Machine-learning estimates, not calculations

We ran ML-estimated r2SCAN+rVV10 on R3m NiS(11-20) on P6/mmm YSi2(10-11) and found that its work of separation is 2 J/m². We ran ML-estimated r2SCAN+rVV10 on an Os(10-10) [P63/mmc]/ZnPdF6(0001) [R-3] stack (remark: this method failed a lab check: work of separation) and found that its work of separation is 2.9 J/m². When a HfMo2(110) [Fd-3m]/LiI(110) [Fm-3m] stack is calculated with ML-estimated r2SCAN+rVV10 (remark: this method failed a lab check: work of separation), the work of separation is 1 J/m². When a VTc(111) [Pm-3m]/RbLuSe2(0001) [R-3m] stack is calculated with ML-estimated r2SCAN+rVV10 (remark: this method failed a lab check: work of separation), the work of separation is 0.5 J/m².